These calculated values have been blurred a little, so none is exact.

In the case of the beryllium-sulfur pair (Be<sub>In</sub>–S<sub>P</sub>) in zinc-blende InP (F-43m), the association energy (positive if bound) for neutral pair from neutral constituents from approximate DFT-HSE06 is about 2.03 eV.
For a system consisting of the magnesium-vacancy pair (Mg<sub>Hf</sub>–Va<sub>O</sub>) in HfZrO<sub>4</sub> (Pc, ordered alloy phase) (remark: the host may rearrange around Mg_Hf(0)), the approximate DFT-HSE06 association energy (positive if bound) for neutral pair from neutral constituents is about 6.95 eV.
In the approximate DFT-HSE06 description of the niobium-oxygen pair (Nb<sub>W</sub>–O<sub>S</sub>) in tungstenite (WS<sub>2</sub>) (P6<sub>3</sub>/mmc), the association energy (positive if bound) for neutral pair from neutral constituents is about 0.25 eV.
Approximate DFT-HSE06 puts the association energy (positive if bound) for neutral pair from neutral constituents for the gallium-silicon pair (Ga<sub>Zn</sub>–Si<sub>Zn</sub>) in wurtzite ZnO (P6<sub>3</sub>mc) at -1.00 eV.
The entry for the aluminum-hydrogen pair (Al<sub>Si</sub>–H<sub>i</sub>) in zinc-blende SiC (remark: Al_Si(0) may not be converged) records the approximate DFT-HSE06 association energy (positive if bound) for neutral pair from neutral constituents as 3.28 eV.
We report the approximate DFT-HSE06 association energy (positive if bound) for neutral pair from neutral constituents for Sb on Si's site next to a vacancy of Si in zinc-blende SiGe (F-43m, an ordered alloy) (remark: Sb_Si–v_Si(0) can rearrange into a lower defect; Sb_Si–v_Si can rearrange into a lower defect) as 1.7 eV.
Estimated association energy (positive if bound) for neutral pair from neutral constituents for the boron-carbon pair (B<sub>Si</sub>–C<sub>N</sub>) in Si<sub>2</sub>N<sub>2</sub>O (Cmc2<sub>1</sub>) (remark: B_Si–C_N can rearrange into a lower defect) (approximate DFT-HSE06): 0.53 eV.
For the arsenic-hydrogen pair (As<sub>Te</sub>–H<sub>i</sub>) in sphalerite-type CdTe, the association energy (positive if bound) for neutral pair from neutral constituents at the approximate DFT-HSE06 level of theory is 2.73 eV.
Based on approximate DFT-HSE06, the association energy (positive if bound) for neutral pair from neutral constituents for the magnesium-oxygen pair (Mg<sub>Si</sub>–O<sub>N</sub>) in β-Si<sub>3</sub>N<sub>4</sub> (P6<sub>3</sub>/m) (remark: the host may rearrange around O_N(0)) is estimated at about 5.71 eV.
Property: association energy (positive if bound) for neutral pair from neutral constituents; system: the carbon-fluorine pair (C<sub>O</sub>–F<sub>i</sub>) in bixbyite In<sub>2</sub>O<sub>3</sub> (remark: C_O–F_i(+2) can rearrange into a lower defect; F_i can rearrange into a lower defect); approximate DFT-HSE06 value: 2.99 eV.
Entry for the sulfur-sulfur pair (S<sub>O</sub>–S<sub>O</sub>) in α-quartz SiO<sub>2</sub> (P3<sub>2</sub>21): approximate DFT-HSE06 association energy (positive if bound) for neutral pair from neutral constituents = about -0.2 eV.
If you need the association energy (positive if bound) for neutral pair from neutral constituents for the boron-carbon pair (B<sub>Si</sub>–C<sub>O</sub>) in alpha-quartz SiO<sub>2</sub> (P3<sub>2</sub>21), approximate DFT-HSE06 gives 3.52 eV.
According to approximate DFT-HSE06, the association energy (positive if bound) for neutral pair from neutral constituents for the silicon-hydrogen pair (Si<sub>Al</sub>–H<sub>i</sub>) in rhombohedral LaAlO<sub>3</sub> equals about 2.49 eV.
Note on the beryllium-scandium pair (Be<sub>Si</sub>–Sc<sub>Si</sub>) in 4H-SiC (remark: Be_Si–Sc_Si can rearrange into a lower defect): association energy (positive if bound) for neutral pair from neutral constituents with approximate DFT-HSE06 is 0.90 eV.
The table lists the approximate DFT-HSE06 association energy (positive if bound) for neutral pair from neutral constituents for the arsenic-nitrogen pair (As<sub>Si</sub>–N<sub>O</sub>) in alpha-quartz SiO<sub>2</sub> (P3<sub>2</sub>21) as 2.9 eV.
If approximate DFT-HSE06 is used for the phosphorus-selenium pair (P<sub>In</sub>–Se<sub>P</sub>) in zinc-blende InP (F-43m), the resulting association energy (positive if bound) for neutral pair from neutral constituents is 0.54 eV.
According to approximate DFT-HSE06, the association energy (positive if bound) for neutral pair from neutral constituents for the zinc-fluorine pair (Zn<sub>Ga</sub>–F<sub>i</sub>) in hexagonal GaN (remark: Zn_Ga–F_i can rearrange into a lower defect; F_i can rearrange into a lower defect) equals about 1.1 eV.
What does approximate DFT-HSE06 give for the association energy (positive if bound) for neutral pair from neutral constituents of the vacancy-vacancy pair (Va<sub>O</sub>–Va<sub>O</sub>) in InGaZnO<sub>4</sub> (P2/m, ordered alloy phase)? about 0.3 eV.
